# Machine-learning estimates for real and hypothetical materials (not calculations)

Pb2FeMoO6 (space group P1) was studied in ML-r2SCAN+U, where its predicted smallest direct gap equals 1.19 eV.
HfTaNb (space group Fmmm) was studied in ML-DFT-r2SCAN, where its Poisson's ratio (μ) equals 0.380.
NaLi18Cr4NiCl30 (space group C2) was studied in ML-r2SCAN+U+rVV10, where its spacing of the two lowest conduction bands in the spin channel of the CBM equals 0.37 eV.
Within ML-DFT-r2SCAN, NbMnFeCo (space group F-43m, cubic) is found to have a magnetization of 1.233 T.
Y2Fe3Ir (space group P63/mmc, hexagonal) was studied in ML-DFT-r2SCAN, where its bulk resistivity times mean free path along the axis where the product is largest equals 27.5 ×10⁻¹⁶ Ω m².
Within ML-DFT-r2SCAN, Zr3V5Be (space group R-3, rhombohedral) is found to have a cohesion energy of 4.90 eV per atom.
SmZrO3 (space group Pnma, orthorhombic) (T = 300 K) was studied in ML-r2SCAN+U, where its frequency ω at which the normalized cumulative κ_L reaches 90% equals 244 cm-1.
Within ML-r2SCAN shifted to the HSE06 gap, K2Mg3S4 (space group Ibam, orthorhombic) is found to have a predicted optical absorption onset relative to E_g of 0.152 eV.